These calculated values have been blurred a little, so none is exact

At the approximate HSE level, Y on Zr's site next to Y on Zr's site in monoclinic ZrO2 (space group P21/c) (remark: the host may rearrange around Y_Zr–Y_Zr(+1)) shows a trap level Et − Ev (+1/0) of -0.08 eV. According to approximate HSE, Ca on Al's site next to a vacancy of O in α-Al2O3 (space group R-3c) has a trap level Et − Ev (+2/+1) of 0.06 eV. At the approximate HSE level, the Ga–In complex (Ga_{Si}–In_{Si}) in Si shows a trap level Et − Ev (0/-1) of 0.67 eV. According to approximate HSE, the Al–In complex (Al_{Hf}–In_{Hf}) in monoclinic HfO2 (space group P21/c, No. 14) (remark: the host may rearrange around Al_Hf–In_Hf(0)) has a trap level Et − Ev (0/-2) of 1.68 eV. According to approximate HSE, a magnesium divacancy (V_{Mg}–V_{Mg}) in magnesium oxide MgO has a trap level Et − Ev (-2/-3) of 2.27 eV. At the approximate HSE level, the La–Si complex (La_{Hf}–Si_{Hf}) in ordered Hf0.5Zr0.5O2 (space group Pc, No. 7) (chemically ordered alloy) (remark: the host may rearrange around La_Hf–Si_Hf(+1)) shows a trap level Et − Ev (+1/0) of 0.78 eV. According to approximate HSE, the O–vacancy complex (O_{C}–V_{C}) in 4H-SiC has a trap level Et − Ev (+1/0) of 1.71 eV. According to approximate HSE, C on As's site next to C on As's site in CuAu-I ordered InGaAs2 (space group P-4m2) (an ordered alloy) has a trap level Et − Ev (+2/-2) of 0.49 eV. According to approximate HSE, the P–vacancy complex (P_{Si}–V_{O}) in α-quartz SiO2 (remark: P_Si–v_O(-3) is lower with its parts further apart; P_Si–v_O(-3) may not be converged; at or just beyond a band edge in HSE06) has a trap level Et − Ev (-1/-3) of 7.89 eV. According to approximate HSE, the F–F complex (F_{O}–F_{O}) in cubic Y2O3 (space group Ia-3, No. 206) has a trap level Et − Ev (+2/0) of 4.55 eV. At the approximate HSE level, a B-vacancy complex (B_{C}–V_{C}) in cubic diamond (C) (remark: B_C–v_C(-3) may not be converged) shows a trap level Et − Ev (-2/-3) of 4.75 eV. At the approximate HSE level, interstitial H next to interstitial O in bixbyite In2O3 (space group Ia-3) shows a trap level Et − Ev (+2/+1) of 0.57 eV. According to approximate HSE, the Hf–O complex (Hf_{Al}–O_{N}) in aluminum nitride AlN has a trap level Et − Ev (+1/0) of 4.02 eV. According to approximate HSE, a P-on-Si substitution in ZrSiO4 (space group I41/amd, No. 141) (remark: some electrons of P_Si(-3) may be the host's own) has a trap level Et − Ev (-1/-3) of 5.83 eV. At the approximate HSE level, the Hf–vacancy complex (Hf_{In}–V_{Zn}) in indium gallium zinc oxide InGaZnO4 (space group P2/m, No. 10) (chemically ordered alloy) (remark: the host may rearrange around Hf_In–v_Zn(+2); a lower state of Hf_In–v_Zn(+2) may be missing; the host may rearrange around Hf_In–v_Zn(+1)) shows a trap level Et − Ev (+2/+1) of 0.34 eV. According to approximate HSE, the Mn–N complex (Mn_{Ga}–N_{i}) in gallium nitride GaN has a trap level Et − Ev (0/-1) of 2.54 eV.